Estimated by a model fitted to DFT

Compound  Symmetry  Case  Functional  Result
Si (silicon)  -  Na–Zn defect pair (Na_i–Zn_Si)  estimated HSE06  association energy (p-type limit, EF = Ev, positive if bound) 0.43 eV
4H-silicon carbide  -  Sc–Pd defect pair (Sc_Si–Pd_Si)  ML-HSE06  association energy (Pd_Si^-1 + Sc_Si^-1 -> (Pd_Si-Sc_Si)^-2, positive if bound) -0.34 eV
zircon-type ZrSiO4  -  Ti–As defect pair (Ti_Zr–As_Zr)  surrogate HSE06  association energy (neutral pair from neutral constituents, positive if bound) 0.33 eV
tetragonal strontium titanate  -  Sr–Zr defect pair (Sr_i–Zr_Sr)  ML-predicted HSE06  association energy (Fermi level at the host's own trapped hole's level, positive if bound) 0.13 eV
wurtzite ZnO  P63mc  Li on Zn's site next to Ta on Zn's site  ML-HSE06  association energy (neutral pair from neutral constituents, positive if bound) 3.14 eV
cubic Sc2O3  Ia-3  Ti on Sc's site next to interstitial Fe  ML-predicted HSE06  association energy (Ti_Sc^0 + Fe_i^0 -> (Ti_Sc-Fe_i)^0, positive if bound) 0.46 eV
2H-MoS2  P63/mmc  Sc on Mo's site next to interstitial Ni  surrogate HSE06  association energy (Sc_Mo^-2 + Ni_i^+1 -> (Sc_Mo-Ni_i)^-1, positive if bound) 1.27 eV
β-silicon nitride  -  vacancy–Te defect pair (V_Si–Te_N)  ML-estimated HSE06  association energy (EF = Ev + Eg/2, positive if bound) 5.44 eV
zinc blende SiGe  -  Ge–N defect pair (Ge_i–N_Si), ordered arrangement of the alloy atoms  ML-estimated HSE06  association energy (neutral pair from neutral constituents, positive if bound) 1.82 eV
cubic yttrium oxide  Ia-3  I–Hf defect pair (I_O–Hf_Y)  ML-estimated HSE06  association energy (Hf_Y^+1 + I_O^+3 -> (Hf_Y-I_O)^+4, positive if bound) -0.44 eV
GaN (gallium nitride)  -  Mn–Ge defect pair (Mn_Ga–Ge_Ga)  surrogate HSE06  association energy (n-type limit, EF = Ec, positive if bound) 0.52 eV
HfO2  Pca21  Ag on Hf's site next to interstitial H  ML-predicted HSE06  association energy (Ag_Hf^0 + H_i^+1 -> (Ag_Hf-H_i)^+1, positive if bound) 0.55 eV
beta-gallium oxide  -  O–Co defect pair (O_i–Co_i)  estimated HSE06  association energy (Co_i^+1 + O_i^-2 -> (Co_i-O_i)^-1, positive if bound) 1.45 eV
zircon-type hafnium silicate  -  Sn–N defect pair (Sn_Si–N_O)  surrogate HSE06  association energy (N_O^+1 + Sn_Si^0 -> (N_O-Sn_Si)^+1, positive if bound) 0.61 eV
monoclinic ZrO2  P21/c  C on Zr's site next to a vacancy of O  ML-predicted HSE06  association energy (neutral pair from neutral constituents, positive if bound) 1.8 eV
cubic boron arsenide  F-43m  H–Ag defect pair (H_i–Ag_B)  surrogate HSE06  association energy (Ag_B^-1 + H_i^0 -> (Ag_B-H_i)^-1, positive if bound) 1.39 eV